| Crystal | Symmetry | System | Functional | Remark | Result |
|---|---|---|---|---|---|
| PbSm₂SnO₇ | P2/c, no. 13 | neutral oxygen-site vacancy, oxygen-rich environment | ML-DFT-r2SCAN | - | formation energy E<sub>f</sub> 2.17 eV |
| FrIr<sub>2</sub>B<sub>2</sub>(001) surface | #139 | - | ML-r2SCAN+rVV10 | - | E<sub>surf</sub> 0.42 J m-2 |
| MoP on ZnO(0001) | - | - | ML-r2SCAN with HSE06 band edges | this method failed a lab check | Schottky barrier to the conduction band -0.11 eV |
| Na<sub>3</sub>Sc<sub>3</sub>TiS<sub>8</sub> | #166 | sulfur self-interstitial | ML-r2SCAN+rVV10 with HSE06 band edges | further charges may be stable | donor level (+/0) above E<sub>v</sub> 0.39 eV |
| RbSbSeS | #2 | - | ML-r2SCAN+rVV10 | - | predicted energy gap 1.73 eV |
| MgSc<sub>2</sub>SiO<sub>6</sub>(11-20) surface | #148 | - | ML-DFT-r2SCAN | - | ionisation energy 6.85 eV |
| Li3Ho4F15 | Pmma | - | ML-DFT-r2SCAN | - | formation energy -3.92 eV per atom |
| MoSb<sub>5</sub>(01-12) surface | #167 | - | ML-DFT-r2SCAN | - | work function φ 4.49 eV |
| HfB<sub>2</sub>/GaN(10-10) Schottky contact | - | - | ML-r2SCAN with HSE06 band edges | this method failed a lab check | Schottky barrier to the conduction band 0.77 eV |
| CoP<sub>2</sub>O<sub>6</sub> | #13 | - | ML-PBEsol+U | - | ε(0) 6.19 |
| a-SbTeSeS (atomic ratio Sb:Te:Se:S = 16:7:51:26) | - | - | ML-r2SCAN+rVV10 | a learned potential made the glass | formation energy relative to the pure elements 0.01 eV per atom |
| Y<sub>2</sub>Pd<sub>8</sub>As | #123 | - | ML-DFT-r2SCAN | - | formation energy -0.79 eV per atom |
| ML HfS<sub>2</sub>/Td-WTe<sub>2</sub> | - | - | ML-r2SCAN+rVV10 with HSE06 band edges | this method failed a lab check | Schottky barrier to the conduction band 0.24 eV |
| CaSnO3/K0.5Ag0.5Nb0.75Sb0.25O3 on Ca0.5Pb0.5Zr0.5Ge0.5O3(001) | - | - | an ML model of a dielectric-dependent hybrid + spin-orbit coupling | this method failed a lab check | E<sub>c</sub>(K<sub>0.5</sub>Ag<sub>0.5</sub>Nb<sub>0.75</sub>Sb<sub>0.25</sub>O<sub>3</sub>) - E<sub>c</sub>(CaSnO<sub>3</sub>) -1.18 eV |
| Ti<sub>21</sub>Mn<sub>7</sub>V<sub>2</sub>Co<sub>28</sub>Pt | #187 | - | ML-DFT-r2SCAN | - | ħω_p (r²SCAN) 1.86 eV |
| Ba2RuNbO6 | I4/m | - | ML-DFT-HSE06 | - | predicted energy gap 0.60 eV |